Na2NiTiO6 in R-3 by ML-r2SCAN+U → predicted rate of change of the minimum vertical gap with the natural logarithm of volume -1.9 eV
GaO in P6$_{3}$/mmc, N$_\text{O}$ center by ML-hybrid DFT (HSE06) (remark: further charges may be stable) → (0/1-) level's depth below the conduction band minimum 1.4 eV
CsCrMo$_{2}$O$_{8}$ in P-3m1 by ML-r2SCAN+U → maximum integrated spin magnetization within an atomic sphere 2.4 μ_B
Al1 Te7 Y3 Zn1 in No. 173 by ML-r2SCAN+rVV10 → electron effective mass in the ab plane 1.1 m_e
Sm$_{4}$Al$_{7}$Ge$_{6}$ in C2/m by ML-DFT (r2SCAN) → mass density 5.9 g/cm3
As$_{2}$NiIn in R3m by ML-r2SCAN+rVV10 → stiffness matrix element C$_{13}$ 60 GPa
Rb$_{2}$SbBr$_{3}$F$_{2}$ in P6$_{3}$ by ML-r2SCAN with spin–orbit coupling → energy separation of the spin-split valence bands 10.7 meV
Ti$_{7}$In$_{2}$Ga$_{14}$RuO$_{40}$ in P2$_{1}$/c by ML-r2SCAN+U shifted to the HSE06 gap → lowest photon energy with direct absorption coefficient α$_{dir}$ ≥ 10 μm⁻¹ 4.4 eV
Ca$_{4}$TiMn$_{2}$Zn$_{3}$Ru$_{2}$ in P1 by ML-DFT (r2SCAN) → elastic anisotropy (universal index) 0.8
Ba$_{2}$Fe$_{2}$H$_{3}$B$_{4}$ in Fmmm by ML-DFT (r2SCAN) → C$_{abs}$/V of a small sphere in water (400–700 nm) 16 μm²/μm³
Cu$_{3}$BiTe$_{2}$Mo$_{2}$ in P2$_{1}$/c by ML-DFT (r2SCAN) → stiffness matrix element C$_{44}$ 24 GPa
AlVO4 in Pnc2 by ML-DFT (r2SCAN) → r2SCAN band gap before spin-orbit correction 2.1 eV
ScMnSbO6 in P-31c by ML-DFT (r2SCAN) → basal-plane hole effective mass 6 m_e
Sc2MnTeO6 in P-1 by ML-r2SCAN+U → K 125 GPa
La$_{3}$CoSi$_{5}$ in Cmcm by ML-DFT (r2SCAN) → maximum plasma frequency 2.6 eV
Y$_{2}$RhIrAl in Imm2 by ML-DFT (r2SCAN) (remark: probably metallic, and in good metals electrons carry most of the heat) → κ$_{L}$,min 0.68 W/(m K)
WTe$_{2}$(001)/CoSn$_{2}$(101) stack by ML-r2SCAN+rVV10 → contact potential difference 0.1 eV
CrGeF5 in Immm by ML-r2SCAN shifted to the HSE06 gap → double refraction for 589 nm light 0.08
Tm3BiS6 in R-3, at 300 K by ML-r2SCAN+rVV10 → 90% quantile of the κ$_{L}$-weighted phonon frequency distribution 86 1/cm
CuC$_{5}$ in P-3m1 by ML-DFT (r2SCAN) → vibrational Helmholtz free energy at 1000 K -46 meV/atom
NiMoS in Pmn2$_{1}$ by ML-DFT (r2SCAN) → stiffness matrix element C$_{66}$ 87 GPa
CaTeAs$_{2}$ in I-42d, V$_\text{As}$ center by ML-r2SCAN with HSE06 band edges (remark: further charges may be stable) → (0/1-) level's depth below the conduction band minimum 0.8 eV
ordered Sr$_{0.375}$Ba$_{0.625}$Te in R-3m, at 300 K by ML-r2SCAN+rVV10 → thermal-conductivity-weighted median phonon group velocity 1.6 km s⁻¹
Sr3Cu2F12 in Ia-3d, at 300 K by ML-DFT (r2SCAN) → median lifetime of heat-carrying phonons 2.7 ps
ordered SbIn$_{0.5}$Ga$_{1.5}$Pd in P4$_{2}$/mnm by ML-DFT (r2SCAN) → C$_{abs}$/V of a small sphere in water (400–700 nm) 11 μm²/μm³
Sc$_{2}$Pd$_{3}$B$_{2}$ in C2/m by ML-DFT (r2SCAN) → stiffness matrix element C$_{11}$ 233 GPa
Lu$_{2}$ScTa$_{2}$Si$_{4}$ in P4/mbm by ML-DFT (r2SCAN) → Poisson's ratio (μ) 0.22
ordered La$_{3}$RhSe$_{1.5}$S$_{0.5}$ in P4mm by ML-r2SCAN+rVV10 → Poisson's ratio (μ) 0.31
TlErO$_{2}$ in R-3m by ML-r2SCAN+rVV10 → effective mass of electrons along the crystallographic c axis 0.7 m_e
CsTaF$_{6}$ in P222$_{1}$ by ML-DFT (r2SCAN) → r2SCAN band gap before spin-orbit correction 6.9 eV
TiPdMn2 in P4/mmm by ML-DFT (r2SCAN) → maximum plasma frequency 4.6 eV
SrCrBO6 in P312 by ML-r2SCAN+U and PBEsol+U → sub-gap reflectivity R 0.19